Surrogate-model predictions

surrogate r²SCAN+rVV10 run on Fm-3m rubidium oxide (110)/Fm-3m lithium selenide (110) interface finished: work of separation W_sep = 0.66 J/m2
surrogate r²SCAN+rVV10 run on P63/mmc zirconium(0001)/I4/mmm NbGa3(112) interface finished: work of separation W_sep = 3.53 J/m2
surrogate r²SCAN+rVV10 run on Pm-3m CoAl(110) on Pm-3m YZn(110) finished: work of separation W_sep = 3.06 J/m2
surrogate r²SCAN+rVV10 run on Cmcm zirconium disilicide (021)/Im-3m tantalum(111) interface finished: work of separation W_sep = 4.24 J/m2
surrogate r²SCAN+rVV10 run on C2/m Hf2Te(001)/R-3m antimony(0001) interface finished: work of separation W_sep = 0.58 J/m2
surrogate r²SCAN+rVV10 run on Pm-3m BaNbO3(110)/P3121 IrGe4(10-11) interface finished: work of separation W_sep = 1.22 J/m2
surrogate r²SCAN+rVV10 run on Pa-3 MgSe2(100)/F-43m silicon carbide (100) interface finished: work of separation W_sep = 2.79 J/m2
surrogate r²SCAN+rVV10 run on P42/n Zr3Si(100)/I41/amd yttrium disilicide (001) interface finished: work of separation W_sep = 3.28 J/m2
surrogate r²SCAN+rVV10 run on Pm-3m Sr3SnO(100)/I4/mmm indium(101) interface finished: work of separation W_sep = 1.25 J/m2
surrogate r²SCAN+rVV10 run on P6222 tantalum digermanide (10-10)/Cc gallium(III) selenide (010) interface (remark: this method failed a lab check: work of separation) finished: work of separation W_sep = 1.49 J/m2
surrogate r²SCAN+rVV10 run on Fdd2 silver(III) oxide (110)/I4/mcm potassium azide (112) interface finished: work of separation W_sep = 0.86 J/m2
surrogate r²SCAN+rVV10 run on P-6m2 niobium nitride (10-12)/P63/mmc tungsten diboride (10-12) interface finished: work of separation W_sep = 3.74 J/m2
surrogate r²SCAN+rVV10 run on Li(110) on CaO(001) (rock salt structure) (remark: this method failed a lab check: a work of adhesion's change between two substrates) finished: work of separation W_sep = 0.72 J/m2
surrogate r²SCAN+rVV10 run on Im-3m Li(110) on Pnma NaMgF3(001) (remark: this method failed a lab check: work of separation) finished: work of separation W_sep = 0.67 J/m2
surrogate r²SCAN+rVV10 run on gallium(010) on strontium oxide (110) (rock salt structure) (remark: this method failed a lab check: a work of adhesion's change between two substrates) finished: work of separation W_sep = 1.48 J/m2
surrogate r²SCAN+rVV10 run on Pnma CuSbS2(001) on I-42m Ag2ZnSnS4(001) finished: work of separation W_sep = 0.57 J/m2
surrogate r²SCAN+rVV10 run on P3121 IrGe4(10-11)/Fm-3m indium monotelluride (100) interface finished: work of separation W_sep = 0.89 J/m2
surrogate r²SCAN+rVV10 run on P-4m2 InGaP2(001) [zincblende (100)]/Pm-3m lead titanate (100) interface finished: work of separation W_sep = 1.33 J/m2
surrogate r²SCAN+rVV10 run on Pm-3n niobium-tin(110)/Fm-3m rubidium iodide (100) interface (remark: this method failed a lab check: work of separation) finished: work of separation W_sep = 0.58 J/m2
surrogate r²SCAN+rVV10 run on Au(001) on SrF2(110) (fluorite structure) (remark: this method failed a lab check: a work of adhesion's change between two substrates) finished: work of separation W_sep = 0.52 J/m2
surrogate r²SCAN+rVV10 run on Pm-3m LaPb3(111)/R-3m gallium germanium telluride (0001) interface (remark: this method failed a lab check: work of separation) finished: work of separation W_sep = 0.46 J/m2
surrogate r²SCAN+rVV10 run on P4/mmm NbRu(101)/Pmmn Ag3Sn(001) interface finished: work of separation W_sep = 3.08 J/m2
surrogate r²SCAN+rVV10 run on P-6m2 zirconium monotelluride (11-20)/Fm-3m copper(111) interface finished: work of separation W_sep = 2.03 J/m2
surrogate r²SCAN+rVV10 run on I4/m Zr5Te4(110)/I41/amd zirconium silicate (110) interface (remark: this method failed a lab check: work of separation) finished: work of separation W_sep = 0.72 J/m2